README: all listed values are machine-learned estimates of what the stated method would give and should not be cited as calculations or measurements. Some random noise has been added.

ML-HSE06 | an extra Mo atom between lattice sites paired with the C-on-As substitution at nearest-neighbour distance in zinc-blende GaAs | pair stabilization energy (energy saved by combining two neutral defects into a neutral complex) | 1.24 eV
Based on ML-r2SCAN, the dopant segregation energy (positive if the dopant prefers the semiconductor interior to every interface site) for the Na interstitial at the boundary between SiGe(110) and a film of Nb3Au2 (remark: an idealized interface) is estimated at about -1.36 eV.
According to ML-r2SCAN, the relaxed interfacial work of separation for the In(101)/Al-ended γ-LiAlO2-type LiAlO2(101) interface after the addition of H at a dose of 1.2e15 cm^-2 (remark: not checked against measurements) equals about 0.1 J/m².
Next is P on the N sublattice in the first coordination shell of one O atom in an interstitial position in cubic BN, where ML-HSE06 puts the pair binding energy (energy of the isolated neutral defects minus that of the neutral pair) at 1.32 eV.
Evaluating the neutral-interstitial binding energy for germanium containing the N_i defect attached to a monovacancy with three Sb substituted in its first shell with ML-HSE06 gives 1.5 eV.
For the defect in silicon made by adding an interstitial Ni atom to a single B3V defect (remark: all defects neutral), the ML-HSE06 interstitial-to-cluster binding energy is about 2.48 eV.
For an interface holding 5.4 Cl atoms per square nanometre between In(101) and B-ended Mo2B(001) (CuAl2 structure) (remark: this method has passed no lab check, and failed one on pairs that react), the ML-r2SCAN+rVV10 relaxed separation energy per unit area is 1.3 J/m2.
